Surrogate-model predictions

ML-r2SCAN+rVV10 predicts that In(101) on Mo2N(101) (anti-anatase structure) (remark: this method has passed no lab check, and failed one on pairs that react) has a separation work of 2.19 J m-2.

ML-r2SCAN+rVV10 gives P63/mmc Cd(0001) on P-3m1 BaMg2As2(0001) (remark: this method failed a lab check: work of separation) an ideal work of separation (W$_{sep}$) of 0.77 J m-2.

ML-r2SCAN+rVV10 predicts that the silver(111)–lead tungstate (101) interface (remark: this method failed a lab check: a work of adhesion's change between two substrates) has a separation work of 0.54 J m-2.

ML-r2SCAN+rVV10 gives tetragonal ruthenium dioxide (101) with a cubic TiRe(100) overlayer an ideal work of separation (W$_{sep}$) of 4.42 J m-2.

ML-r2SCAN+rVV10 predicts that tetragonal Ti$_5$Si$_4$(100) with an orthorhombic AuSn$_4$(001) overlayer has an ideal work of separation (W$_{sep}$) of 2.02 J m-2.

ML-r2SCAN+rVV10 gives P63/mmc WS2(0001) on P-4m2 AlInAs2(112) [zincblende (110)] an ideal work of separation (W$_{sep}$) of 0.23 J m-2.

ML-r2SCAN+rVV10 predicts that tetragonal zinc aluminum selenide (100) with a cubic beryllium sulfide (100) overlayer has an ideal work of separation (W$_{sep}$) of 0.79 J m-2.

ML-r2SCAN+rVV10 predicts that hexagonal aluminum nitride (11$\bar{2}$0) with a monoclinic tantalum diantimonide (20$\bar{1}$) overlayer (remark: this method failed a lab check: work of separation) has an ideal work of separation (W$_{sep}$) of 0.89 J m-2.

ML-r2SCAN+rVV10 predicts that cubic potassium manganese fluoride (111) with a trigonal discandium carbide (0001) overlayer (remark: this method failed a lab check: work of separation) has an ideal work of separation (W$_{sep}$) of 2.79 J m-2.

ML-r2SCAN+rVV10 predicts that cubic LaMg$_3$(111) with a tetragonal dititanium nitride (210) overlayer has an ideal work of separation (W$_{sep}$) of 2.33 J m-2.

ML-r2SCAN+rVV10 predicts that orthorhombic Ta$_5$B$_6$(010) with a rhombohedral diyttrium carbide (10$\bar{1}$4) overlayer has an ideal work of separation (W$_{sep}$) of 3.33 J m-2.

ML-r2SCAN+rVV10 predicts that tetragonal dimolybdenum boride (211) with a tetragonal titanium trialuminide (001) overlayer has an ideal work of separation (W$_{sep}$) of 4.2 J m-2.